## Zr₀.₆Ga₀.₄O₁.₈/GaN
ML-r2SCAN with hybrid band edges results
remark: a learned potential made the glass; this method failed a lab check
electron tunneling barrier: 1.40 eV

## amorphous Ir85Co15 oxynitride with 65% N
ML-r2SCAN with HSE06's shift results
remark: a learned potential made the glass; this method failed a lab check
predicted optical gap E_opt from Tauc extrapolation: 2.61 eV

## Ga(010) on ZnTiO3(0001) (ilmenite structure)
ML-r2SCAN+rVV10 with HSE06 band edges results
E_c − E_F at the interface: 1.57 eV

## amorphous Ge₁₈Sb₂₀Se₆Te₅₆
ML-r2SCAN+rVV10 results
remark: a learned potential made the glass
formation energy: 0.02 eV atom⁻¹

## Cs₂WBr₂I₄ (No. 139)
ML-r2SCAN+U+rVV10 results
formation enthalpy: -1.09 eV atom⁻¹

## ZnF2 (Pbcn), (221) surface
ML-r2SCAN meta-GGA results
surface energy σ: 0.66 J/m²

## amorphous Li67Si29Fe4 oxide
ML-r2SCAN+rVV10 results
remark: a learned potential made the glass
volumetric mass density: 2.56 g/cm^3

## Zr₉W₄Fe (No. 194)
ML-r2SCAN meta-GGA results
predicted band gap E_g: 0.00 eV

## Ca6Y3In3Cu2Pt4 (C2/m)
ML-r2SCAN meta-GGA results
ħω_p: 2.65 eV

## (001) Ba₄PoZr₃O₁₂ surface (No. 128)
ML-r2SCAN meta-GGA results
surface energy σ: 0.93 J/m²

## amorphous B₁₄Ge₄₆Mn₁₇P₂₃
ML-r2SCAN meta-GGA results
remark: a learned potential made the glass; the modulus is about 15% above a fully relaxed glass's
Young's modulus: 85 GPa

## Ti2Pd2P (C2/c)
ML-r2SCAN meta-GGA results
formation enthalpy: -0.80 eV atom⁻¹